{"formula": "a-La0.6Si0.4O1.24Ta0.31 on 4H-SiC", "xc": "ML-r²SCAN with hybrid band edges", "remark": "a learned potential made the glass; this method failed a lab check", "electron barrier [eV]": 0.8}
{"formula": "tetragonal Ba7Hf4O15(101)", "sg": "I4/mmm, no. 139", "xc": "ML-r2SCAN", "surface energy [J/m²]": 1.0}
{"formula": "TaAl3 on SiGe(001)", "xc": "ML-r²SCAN with HSE06 band edges", "remark": "this method failed a lab check", "electron barrier [eV]": 0.6}
{"formula": "CaTi5Zn2Pd2Au4", "sg": "Pmmm", "xc": "ML-r2SCAN", "resistivity at 300 K [μΩ cm]": 57}
{"formula": "triclinic Li3B7O12", "sg": "P-1, no. 2", "xc": "ML-HSE06", "estimated band gap [eV]": 7.7}
{"formula": "Cs2UCl5F", "sg": "Cm", "xc": "ML-r²SCAN+U+rVV10", "hole mass [m_e]": 28}
{"formula": "tetragonal Fe2Co4B3SbN(101)", "sg": "P4/mmm, no. 123", "xc": "an ML model of the study of adsorption in HSE06 (starting from r²SCAN's structures)", "adsorption energy of CO by HSE06 [eV]": -1.7}
{"formula": "orthorhombic CuZn3O4(010)", "sg": "Pmn21, no. 31", "case": "from the bulk band edges", "xc": "ML-r2SCAN", "ionization potential [eV]": 5.7}
{"formula": "orthorhombic C3H9N3O2(011)", "sg": "P212121, no. 19", "case": "from the bulk band edges", "xc": "ML-r2SCAN", "ionization potential [eV]": 6.1}
{"formula": "rhombohedral KBa3SbO6", "sg": "R-3c, no. 167", "xc": "ML-HSE06", "estimated band gap [eV]": 4.5}
{"formula": "LaPd2Zn10", "sg": "I-43m", "xc": "ML-r2SCAN", "shear modulus [GPa]": 41}
{"formula": "orthorhombic TiSeO4", "sg": "Pnma, no. 62", "xc": "ML-r²SCAN+U, with HSE06's ε∞", "static permittivity": 26}
{"formula": "glassy Sb0.52S0.33Se0.15", "xc": "an ML model of a learned potential", "density [g/cm³]": 4.8}
{"formula": "interface of AgSbO3 with AgNbO3 on a (001) Sr0.5Pb0.5Zr0.5Ti0.5O3 substrate", "xc": "an ML model of a dielectric-dependent hybrid + spin-orbit coupling", "remark": "this method failed a lab check", "electron barrier from the first layer into the second [eV]": 1.4}
{"formula": "orthorhombic Ni2PdIrO8(131)", "sg": "Cmmm, no. 65", "xc": "ML-r2SCAN", "work function [eV]": 6.6}
{"formula": "interface of InP0.3125As0.6875 with GaSb0.625As0.375 on a (001) In0.625Al0.375As substrate", "xc": "ML-HSE06 + spin-orbit coupling", "remark": "this method failed a lab check", "hole barrier from the first layer into the second [eV]": -0.5}
{"formula": "tetragonal MgBe2WN4", "sg": "I-42m, no. 121", "xc": "ML-r²SCAN+rVV10", "estimated band gap [eV]": 3.1}
{"formula": "Rb5Li2SiBO7", "sg": "I4/mmm", "case": "interstitial Li, in the growth that favours it most", "xc": "ML-r²SCAN with HSE06 band edges", "remark": "further charges may be stable", "formation energy with Fermi level in mid gap [eV]": 0.9}
{"formula": "interface of AlAs with In0.375Al0.625As0.875Sb0.125 on a (110) AlAs0.1875P0.8125 substrate", "xc": "ML-HSE06 + spin-orbit coupling", "remark": "this method failed a lab check", "hole barrier from the first layer into the second [eV]": -0.7}
{"formula": "orthorhombic NaCuZrS3", "sg": "Pnma, no. 62", "xc": "ML-HSE06 + spin-orbit coupling", "hole mass [m_e]": 0.9}
{"formula": "BeS(111)A with a Ta(110) overlayer, coincidence cell 4", "xc": "ML-r²SCAN+rVV10", "remark": "this method failed a lab check", "work of separation [J/m²]": 2.0}
{"formula": "trigonal Hf4In2Co4Si7(0001)", "sg": "P-3m1, no. 164", "xc": "ML-r2SCAN", "work function [eV]": 4.2}
{"formula": "PbTiO3/CaZrO3 on NaTa0.25Sb0.75O3(001)", "xc": "an ML model of a dielectric-dependent hybrid + spin-orbit coupling", "remark": "this method failed a lab check", "hole barrier from the first layer into the second [eV]": 1.5}
{"formula": "triclinic Ge3Si13(01-1)", "sg": "P1, no. 1", "xc": "ML-RPBE", "adsorption energy of O by RPBE [eV]": -0.9}
{"formula": "orthorhombic SrAuSn2", "sg": "Cmcm, no. 63", "xc": "ML-r2SCAN", "estimated band gap [eV]": 0.0}
{"formula": "glassy silicon aluminum oxynitride (Si0.98Al0.02O1.167N0.549)", "xc": "ML-r²SCAN with HSE06's shift", "remark": "a learned potential made the glass; this method failed a lab check", "estimated Tauc gap [eV]": 5.5}
{"formula": "triclinic K2Mn7Fe4O20(OH)2", "sg": "P-1, no. 2", "xc": "ML-r²SCAN+U", "bulk modulus [GPa]": 139}
{"formula": "interface of CaHf0.5Zr0.5O3 with Sr0.5Ba0.5ZrO3 on a (001) LaScO3 substrate", "xc": "an ML model of a dielectric-dependent hybrid + spin-orbit coupling", "remark": "this method failed a lab check", "hole barrier from the first layer into the second [eV]": 0.0}
{"formula": "orthorhombic Rb2CrSe3", "sg": "Cmcm, no. 63", "xc": "ML-r2SCAN", "energy of formation [eV per atom]": -1.0}
{"formula": "ZrAl3/ZnO(000-1)", "xc": "ML-r2SCAN", "interface energy [J/m²]": -3.4}
{"formula": "glassy Sn0.83Ga0.07Mg0.05W0.05Ox", "xc": "ML-r²SCAN+rVV10", "remark": "a learned potential made the glass", "Young's modulus [GPa]": 124}
{"formula": "SnTi on amorphous Al2O3 with 4.5 O/nm² between them", "xc": "ML-r2SCAN", "remark": "a learned potential made the glass; this method failed a lab check", "effective work function [eV]": 4.3}